Machine-learning estimates for real and hypothetical materials

Within ML-HSE06 + spin-orbit coupling, AlAs0.375P0.625/In0.25Al0.75P on GaAs(001) (remark: this method failed a lab check) is found to have a hole barrier from the first layer into the second of 0.08 eV.
the Si0.5Ge0.5/Si0.78125Ge0.21875 heterojunction on Si0.375Ge0.625(001) was studied in ML-HSE06 + spin-orbit coupling (remark: this method failed a lab check), where its hole barrier from the first layer into the second equals 0.14 eV.
In0.375Al0.1875Ga0.4375As/Al0.375Ga0.625As0.5Sb0.5 on GaAs(001) was studied in ML-HSE06 + spin-orbit coupling (remark: this method failed a lab check), where its hole barrier from the first layer into the second equals -0.45 eV.
the GaAs0.9375P0.0625/In0.5Ga0.5As heterojunction on InP(001) was studied in ML-HSE06 + spin-orbit coupling (remark: this method failed a lab check), where its hole barrier from the first layer into the second equals 0.16 eV.